# ML estimates for real and hypothetical materials (not calculations)

ML-r²SCAN+rVV10 run on B2Se3 (space group C2/m), (11-2) surface finished: directionally averaged tensile surface stress = -0.02 N/m
ML-r²SCAN+rVV10 run on I5 K2 Mo1 O1 (space group Pnma), (011) surface plane finished: directionally averaged tensile surface stress = 0.01 N/m
ML-r2SCAN meta-GGA run on Mg1 N4 Sc2 Sn1 (space group I-42m), (101) surface plane finished: directionally averaged tensile surface stress = -0.08 N/m
ML-r2SCAN meta-GGA run on As3Co (space group Fm-3m), (110) surface finished: directionally averaged tensile surface stress = 1.22 N/m
ML-r2SCAN meta-GGA run on In1 O4 Sr2 (space group P2/c), (001) surface plane finished: directionally averaged tensile surface stress = 0.69 N/m
ML-r2SCAN meta-GGA run on C5 In10 La12 Sm8 (space group C2/m), (110) surface plane finished: directionally averaged tensile surface stress = 0.75 N/m
ML-r2SCAN meta-GGA run on La3 Pt1 Rh1 (space group P2₁/m), (101) surface plane finished: directionally averaged tensile surface stress = 0.78 N/m
ML-r2SCAN meta-GGA run on Cs2 N3 O6 Ti6 (space group P2₁/c), (010) surface plane finished: directionally averaged tensile surface stress = 0.37 N/m